Within ML-HSE06 + SOC, the Zn$_{0.8125}$Cd$_{0.0625}$Mg$_{0.125}$Te/AlAs heterojunction, coherently strained to (001)-oriented InAs (remark: this method failed a lab check) is found to have a ΔE$_{c}$ (AlAs relative to Zn$_{0.8125}$Cd$_{0.0625}$Mg$_{0.125}$Te) of -0.66 eV.
Within ML-HSE06 + SOC, the GaAs/GaAs$_{0.25}$P$_{0.75}$ heterojunction, coherently strained to (110)-oriented GaP (remark: this method failed a lab check) is found to have a ΔE$_{c}$ (GaAs$_{0.25}$P$_{0.75}$ relative to GaAs) of 0.22 eV.
Within ML-HSE06 + SOC, In0.3125Ga0.6875As/In0.375Al0.1875Ga0.4375As on InP(001) (remark: this method failed a lab check) is found to have a ΔE$_{c}$ (In$_{0.375}$Al$_{0.1875}$Ga$_{0.4375}$As relative to In$_{0.3125}$Ga$_{0.6875}$As) of 0.21 eV.
Within ML-HSE06 + SOC, the CdS/Zn$_{0.5625}$Mg$_{0.4375}$S$_{0.4375}$Te$_{0.5625}$ heterojunction, coherently strained to (001)-oriented GaAs (remark: this method failed a lab check) is found to have a ΔE$_{c}$ (Zn$_{0.5625}$Mg$_{0.4375}$S$_{0.4375}$Te$_{0.5625}$ relative to CdS) of 1.22 eV.
Within ML-HSE06 + SOC, Hg0.5Mg0.5S/Si0.3125Ge0.6875 on Ge(110) (remark: this method failed a lab check) is found to have a ΔE$_{c}$ (Si$_{0.3125}$Ge$_{0.6875}$ relative to Hg$_{0.5}$Mg$_{0.5}$S) of 0.52 eV.
Within ML-HSE06 + SOC, the InAs$_{0.4375}$P$_{0.5625}$/GaAs$_{0.5625}$Sb$_{0.4375}$ heterojunction, coherently strained to (001)-oriented GaAs (remark: this method failed a lab check) is found to have a ΔE$_{c}$ (GaAs$_{0.5625}$Sb$_{0.4375}$ relative to InAs$_{0.4375}$P$_{0.5625}$) of 0.49 eV.
Si0.875Ge0.03125Sn0.09375/Si on Si0.75Ge0.25(001) was studied in ML-HSE06 + SOC (remark: this method failed a lab check), where its ΔE$_{c}$ (Si relative to Si$_{0.875}$Ge$_{0.03125}$Sn$_{0.09375}$) equals -0.14 eV.
Within ML-HSE06 + SOC, the In$_{0.875}$Ga$_{0.125}$As/In$_{0.75}$Ga$_{0.25}$As$_{0.9375}$P$_{0.0625}$ heterojunction, coherently strained to (001)-oriented InP (remark: this method failed a lab check) is found to have a ΔE$_{c}$ (In$_{0.75}$Ga$_{0.25}$As$_{0.9375}$P$_{0.0625}$ relative to In$_{0.875}$Ga$_{0.125}$As) of 0.06 eV.
Within ML-HSE06 + SOC, the GaAs$_{0.1875}$Sb$_{0.8125}$/AlAs heterojunction, coherently strained to (001)-oriented InP (remark: this method failed a lab check) is found to have a ΔE$_{c}$ (AlAs relative to GaAs$_{0.1875}$Sb$_{0.8125}$) of -0.15 eV.
Within ML-HSE06 + SOC, Al0.875Ga0.125Sb/Al0.4375Ga0.5625As0.25Sb0.75 on GaSb(110) (remark: this method failed a lab check) is found to have a ΔE$_{c}$ (Al$_{0.4375}$Ga$_{0.5625}$As$_{0.25}$Sb$_{0.75}$ relative to Al$_{0.875}$Ga$_{0.125}$Sb) of -0.38 eV.
the Ge$_{0.875}$Sn$_{0.125}$/Si$_{0.875}$Ge$_{0.125}$ heterojunction, coherently strained to (001)-oriented Si was studied in ML-HSE06 + SOC (remark: this method failed a lab check), where its ΔE$_{c}$ (Si$_{0.875}$Ge$_{0.125}$ relative to Ge$_{0.875}$Sn$_{0.125}$) equals -0.22 eV.
Within ML-HSE06 + SOC, the In$_{0.9375}$Al$_{0.0625}$As$_{0.1875}$P$_{0.8125}$/In$_{0.25}$Al$_{0.75}$As heterojunction, coherently strained to (001)-oriented InP (remark: this method failed a lab check) is found to have a ΔE$_{c}$ (In$_{0.25}$Al$_{0.75}$As relative to In$_{0.9375}$Al$_{0.0625}$As$_{0.1875}$P$_{0.8125}$) of 0.53 eV.